These calculated values have been blurred a little, so none is exact

At the approximate HSE06 level, yttrium in place of one hafnium atom beside a N_O substitution in polar orthorhombic HfO2 shows a binding energy (positive if they attract) (N_O(-1) + Y_Hf(-1) → N_O–Y_Hf(-2)) of -0.09 eV. According to approximate HSE06, the first-neighbour pair formed by a vacancy on the N sublattice and a single C atom replacing B in cubic BN (remark: C_B–v_N can rearrange into a lower defect; v_N can rearrange into a lower defect) has an equilibrium binding energy at the valence band's top of -1.07 eV. At the approximate HSE06 level, a complex of Re replacing a W atom and a missing S atom in bulk 2H-WS2 (remark: the donor level of Re_W is probably too deep) shows a fixed-charge binding energy for Re_W(0) + v_S(0) → Re_W–v_S(0) of 0.82 eV. At the approximate HSE06 level, Zn on the Ga sublattice in the first coordination shell of one Ga atom in place of a host As atom in zinc-blende GaAs in F-43m shows a binding energy associated with Ga_As(0) + Zn_Ga(-1) → Ga_As–Zn_Ga(-1) of 1.02 eV. According to approximate HSE06, the 1NN complex of the Te-on-As substitution with the Te-on-As substitution in zinc-blende AlAs in F-43m has a binding energy (positive if they attract) (Fermi level at the valence band's top) of -0.27 eV. At the approximate HSE06 level, a nearest-neighbor pair of Mg substituting for Al and Ge replacing an Al atom in α-Al2O3 shows a binding energy with the Fermi level at mid-gap of 0.6 eV. At the approximate HSE06 level, a vacancy left by a missing O atom adjacent to C on the N sublattice in sinoite (Si2N2O) shows a binding energy (attraction positive) for C_N(0) + v_O(+2) → C_N–v_O(+2) of 0.41 eV. At the approximate HSE06 level, Y at a site normally held by Al as a nearest neighbour of a single Si atom replacing Al in wurtzite AlN in P63mc shows a binding energy of the pair in charge state -1 of 0.55 eV. According to approximate HSE06, the S_N-V_N pair in wurtzite GaN in P63mc has a binding energy of the pair in charge state +1 of 0.48 eV. At the approximate HSE06 level, a vacancy of Cd next to a vacancy of Te in zinc-blende CdTe in F-43m shows a binding energy for all-neutral constituents of 2.75 eV. According to approximate HSE06, one Cl atom in place of a host C atom and an extra F atom between lattice sites side by side in 4H-SiC has a fixed-charge binding energy (q = 0) of 1.17 eV. At the approximate HSE06 level, B on Ge's site next to Sn on Ge's site in diamond-cubic Ge in Fd-3m shows a binding energy (positive if they attract) (B_Ge(-1) + Sn_Ge(0) → B_Ge–Sn_Ge(-1)) of 0.31 eV. According to approximate HSE06, a complex of As on the Si site and C substituting for O in α-quartz SiO2 (remark: As_Si–C_O can rearrange into a lower defect) has a binding energy of the pair in charge state -1 of 2.21 eV. At the approximate HSE06 level, Ag on Zn's site next to Na on Zn's site in B4 ZnO (remark: a level of Na_Zn may be missing) shows a pair binding energy (Ag_Zn(0) + Na_Zn(-1) → Ag_Zn–Na_Zn(-1)) of 0.07 eV. At the approximate HSE06 level, a complex of strontium substituting for zirconium and yttrium in place of one zirconium atom in baddeleyite (ZrO2) (remark: the host may rearrange around Sr_Zr–Y_Zr(0); the host may rearrange around Sr_Zr(0)) shows a neutral complex dissociation energy of -0.04 eV. At the approximate HSE06 level, F on O's site next to a vacancy of Sn in rutile SnO2 (remark: the host may rearrange around F_O–v_Sn(0); F_O–v_Sn can rearrange into a lower defect; v_Sn(0) can rearrange into a lower defect; the host may rearrange around v_Sn(0); v_Sn can rearrange into a lower defect) shows a neutral complex dissociation energy of 2.85 eV. According to approximate HSE06, interstitial F next to a H_i interstitial in fluorite CaF2 has a charge-conserving binding energy for F_i(0) + H_i(+1) → F_i–H_i(+1) of -0.11 eV. According to approximate HSE06, Cl on O's site next to Si on Ga's site in β-Ga2O3 has a binding energy at E_F = mid-gap of -1.48 eV. According to approximate HSE06, the Hf_In-W_In pair in InGaZnO4 in P2/m (an ordered alloy) (remark: Hf_In–W_In(+4) may not be converged; W_In(+3) may not be converged) has a pair binding energy (Hf_In(+1) + W_In(+3) → Hf_In–W_In(+4)) of -0.73 eV. According to approximate HSE06, Y on Zr's site next to interstitial H in HfZrO4 in Pc (an ordered alloy) has a binding energy of the pair in charge state 0 of 0.4 eV. At the approximate HSE06 level, substitutional Ga on the Sn sublattice paired with a V_O vacancy in litharge-type SnO shows an equilibrium binding energy at the valence band's top of 0.26 eV. According to approximate HSE06, the nearest-neighbour pair of the O_P substitutional defect and a vacancy left by a missing P atom in zinc-blende InP (remark: the host may rearrange around O_P–v_P(0)) has a neutral-state association energy of 0.97 eV. According to approximate HSE06, the 1NN complex of the H interstitial with C at an interstitial site in diamond cubic Si in Fd-3m has a binding energy (positive if they attract) (C_i(0) + H_i(+1) → C_i–H_i(+1)) of 2.72 eV. According to approximate HSE06, Zn on Ga's site next to a vacancy of P in 3C-GaP (remark: v_P can rearrange into a lower defect) has a defect-pair binding energy for Zn_Ga(-1) + v_P(+1) → Zn_Ga–v_P(0) of 0.77 eV.